Output of a DFT surrogate for materials that may not exist:

orthorhombic La<sub>2</sub>Cd<sub>3</sub>GeP<sub>6</sub> [Pnma] by ML-r²SCAN -> conduction-band effective mass 0.52 m_e
β-Al0.75In0.25GaO3/β-Al0.5Ga1.5O3 on β-In0.25Ga1.75O3(001) by an ML model of a dielectric-dependent hybrid with spin–orbit coupling (remark: this method failed a lab check) -> valence band offset of β-Al<sub>0.75</sub>In<sub>0.25</sub>GaO<sub>3</sub> with respect to β-Al<sub>0.5</sub>Ga<sub>1.5</sub>O<sub>3</sub> -0.07 eV
LuCoC2 [Amm2] by ML-r²SCAN -> room-temperature resistivity 46 μΩ cm
rhombohedral Gd(SH)S [R-3m] by ML-r²SCAN+rVV10 -> shear modulus μ 13.0 GPa
Sn(101)/1L-α-In<sub>2</sub>Se<sub>3</sub> (tetrahedral In down) by ML-r²SCAN+rVV10 with HSE06 band edges (remark: this method failed a lab check) -> Φ<sub>Bn</sub> 0.32 eV
LaScO<sub>3</sub>/Ba<sub>0.5</sub>Sr<sub>0.5</sub>Hf<sub>0.25</sub>Sn<sub>0.75</sub>O<sub>3</sub> heterostructure grown on BaTiO<sub>3</sub>(001) by an ML model of a dielectric-dependent hybrid with spin–orbit coupling (remark: this method failed a lab check) -> valence band offset of LaScO<sub>3</sub> with respect to Ba<sub>0.5</sub>Sr<sub>0.5</sub>Hf<sub>0.25</sub>Sn<sub>0.75</sub>O<sub>3</sub> 0.70 eV
orthorhombic Y<sub>3</sub>Au<sub>2</sub>Zn<sub>9</sub> [Immm] by ML-r²SCAN -> heat of formation -0.46 eV/atom
P-3m1 MgI<sub>2</sub>(0001) on top of Pnma SrY<sub>2</sub>O<sub>4</sub>(001) by ML-r²SCAN+rVV10 with HSE06 band edges -> valence band offset of MgI<sub>2</sub> with respect to SrY<sub>2</sub>O<sub>4</sub> -0.52 eV
tetragonal Ca<sub>4</sub>PbTe<sub>5</sub> [I4/m] by ML-r²SCAN -> conduction-band effective mass 0.35 m_e
CaTi4Ni2AgN3 [R-3m] by ML-r²SCAN -> room-temperature resistivity 44.1 μΩ cm
orthorhombic La<sub>2</sub>NiAs(010) slab [Cmcm] by ML-r²SCAN+rVV10 -> work function 3.25 eV
TaZn3 [Pm-3m] by ML-GGA-PBEsol -> shear modulus μ 85 GPa